Values estimated by a neural network for real and hypothetical materials (not first-principles results)

Compound, Space group, System, Theory, Remark, Result
orthorhombic Sc₄PPt₃Au₄, Amm2, (113) slab, ML-LDA, -, work function 4.46 eV
FeP2O7, C2/m, "Pt on Fe's site, in the growth that favours it most", ML-r2SCAN with HSE06 band edges, further charges may be stable, formation energy with Fermi level in mid gap 0.97 eV
Ag₂MoS₄ in bilayer form, -, -, ML-r2SCAN+rVV10, this method failed a lab check, work of separation 0.244 J/m²
HfRh₃/β-Ga₂O₃(001) interface, -, -, ML-r2SCAN with HSE06 band edges, this method failed a lab check, electron barrier 0.24 eV
orthorhombic PbDyCuSe₃, Pnma, -, ML-HSE06, 4f levels left out, predicted band gap 1.99 eV
orthorhombic HgCdSbBr, Pmma, -, ML-r2SCAN+rVV10, -, energy of formation -0.34 eV/atom
InSe monolayer/HfN(100) interface, -, -, ML-r2SCAN+rVV10, -, unrelaxed work of separation 2.21 J/m²
crystalline NbN/HfSiO₄ interface, -, -, ML-r2SCAN, a learned potential made the glass, unrelaxed work of separation 1.34 J/m²